Values estimated by a neural network for known or invented materials:

ML-r2SCAN+rVV10 run on glassy Se50S30P20 (remark: a learned potential made the glass) finished: mass density ρm = 3.2 g cm⁻³
ML-r2SCAN+rVV10 run on amorphous Te53Cu26Ta21 oxide (remark: a learned potential made the glass) finished: mass density ρm = 6.0 g cm⁻³
ML-r2SCAN+rVV10 run on glassy Y2O3–SiO2–La2O3 (35.5 mol% Y2O3, 55.1 mol% SiO2, 9.4 mol% La2O3) (remark: a learned potential made the glass) finished: mass density ρm = 4.5 g cm⁻³
ML-r2SCAN+rVV10 run on glassy Y0.84La0.16O1.15N0.24 (remark: a learned potential made the glass) finished: mass density ρm = 5.2 g cm⁻³
ML-r2SCAN+rVV10 run on glassy TiO2–Nb2O5–ZnO (86 mol% TiO2, 7.5 mol% Nb2O5, 6.5 mol% ZnO) (remark: a learned potential made the glass) finished: mass density ρm = 4.1 g cm⁻³
ML-r2SCAN+rVV10 run on amorphous Sb39Ge23La38 (remark: a learned potential made the glass) finished: mass density ρm = 6.3 g cm⁻³
ML-r2SCAN meta-GGA run on melt-quenched amorphous Fe89Al11 (at.%) (remark: a learned potential made the glass) finished: mass density ρm = 7.1 g cm⁻³
ML-r2SCAN+rVV10 run on glassy Sn11Te81Se8 (at.%) (remark: a learned potential made the glass) finished: mass density ρm = 5.8 g cm⁻³
ML-r2SCAN+rVV10 run on glassy HfO2–TiO2–ZrO2 (50 mol% HfO2, 34 mol% TiO2, 16 mol% ZrO2) (remark: a learned potential made the glass) finished: mass density ρm = 7.1 g cm⁻³
ML-r2SCAN+rVV10 run on glassy La2O3–Al2O3–TiO2–Sc2O3 (30.6 mol% La2O3, 21.8 mol% Al2O3, 38.7 mol% TiO2, 8.9 mol% Sc2O3) (remark: a learned potential made the glass) finished: mass density ρm = 4.8 g cm⁻³
ML-r2SCAN+rVV10 run on glassy Hf14Se48S38 (at.%) (remark: a learned potential made the glass) finished: mass density ρm = 4.3 g cm⁻³
ML-r2SCAN meta-GGA run on melt-quenched amorphous Fe43Co30B27 (at.%) (remark: a learned potential made the glass) finished: mass density ρm = 7.6 g cm⁻³
ML-r2SCAN+rVV10 run on amorphous Si53Sn35W12 oxide (remark: a learned potential made the glass) finished: mass density ρm = 4.1 g cm⁻³
ML-r2SCAN+rVV10 run on glassy In2O3–SnO2–SiO2 (47.1 mol% In2O3, 29.4 mol% SnO2, 23.5 mol% SiO2) (remark: a learned potential made the glass) finished: mass density ρm = 6.1 g cm⁻³
ML-r2SCAN+rVV10 run on glassy In2O3–Nb2O5–ZnO (31.5 mol% In2O3, 26 mol% Nb2O5, 42.5 mol% ZnO) (remark: a learned potential made the glass) finished: mass density ρm = 5.9 g cm⁻³
ML-r2SCAN+rVV10 run on glassy Sb26Te25Se27S22 (at.%) (remark: a learned potential made the glass) finished: mass density ρm = 5.0 g cm⁻³
ML-r2SCAN+rVV10 run on glassy SnO2–In2O3–GeO2 (59 mol% SnO2, 20.5 mol% In2O3, 20.5 mol% GeO2) (remark: a learned potential made the glass) finished: mass density ρm = 6.4 g cm⁻³
ML-r2SCAN+rVV10 run on amorphous Ge44Lu25Si23Al8 oxide (remark: a learned potential made the glass) finished: mass density ρm = 4.9 g cm⁻³
ML-r2SCAN+rVV10 run on glassy In17Ge23Sb5Se55 (at.%) (remark: a learned potential made the glass) finished: mass density ρm = 5.2 g cm⁻³
ML-r2SCAN meta-GGA run on amorphous Zr36Mg41Ta23 (remark: a learned potential made the glass) finished: mass density ρm = 6.4 g cm⁻³
ML-r2SCAN meta-GGA run on melt-quenched amorphous Hf90Zr10 (remark: a learned potential made the glass) finished: mass density ρm = 12.7 g cm⁻³
ML-r2SCAN+rVV10 run on amorphous Sb70Ta19In11 oxide (remark: a learned potential made the glass) finished: mass density ρm = 6.3 g cm⁻³
ML-r2SCAN+rVV10 run on amorphous Te34S66 (remark: a learned potential made the glass) finished: mass density ρm = 3.6 g cm⁻³
ML-r2SCAN+rVV10 run on glassy Zn26Si4Se70 (at.%) (remark: a learned potential made the glass) finished: mass density ρm = 4.4 g cm⁻³